# Output of a DFT surrogate for real and hypothetical materials

Compound & Space group & Case & Method & Remark & Result \\
\hline
monolayer h-BN on TiS2 & - & - & ML-r2SCAN+rVV10 with HSE06 band edges & this method failed a lab check & Schottky barrier Φ_n 3.99 eV \\
BiAl0.75Sc0.25O3/SrGeO3 heterojunction, (001) orientation, at the in-plane lattice constant of SrHf0.25Ti0.75O3 & - & - & an ML model of a dielectric-dependent hybrid + SOC & this method failed a lab check & conduction band offset of SrGeO₃ with respect to BiAl₀.₇₅Sc₀.₂₅O₃ -1.49 eV \\
hexagonal NiSb (0001) on a rhombohedral LaAlO₃ (0001) substrate & - & - & ML-r2SCAN+rVV10 with HSE06 band edges & this method failed a lab check & Schottky barrier Φ_n 1.35 eV \\
La3Co2Zn2 & C2/m & (101) surface & ML-r²SCAN & - & surface energy per unit area 0.87 J m-2 \\
trigonal Ag₂F (011̄1) on a tetragonal K₂PtCl₄ (111) substrate & - & - & ML-r2SCAN+rVV10 with HSE06 band edges & this method failed a lab check & Schottky barrier Φ_n 0.90 eV \\
GeSe2 & Fdd2 & (110) surface & ML-r2SCAN+rVV10 & - & surface energy per unit area 0.37 J m-2 \\
amorphous SiO2/HfO2 with an oxide layer of 75% Ca and 25% Ge & - & - & ML-r²SCAN & a learned potential made the glass; this method failed a lab check; the HfO2 is largely crystalline & change in threshold voltage -0.689 V \\
CuNi₃Y₃(010) surface & Cmcm, No. 63 & - & ML-r²SCAN & - & electron work function 2.72 eV \\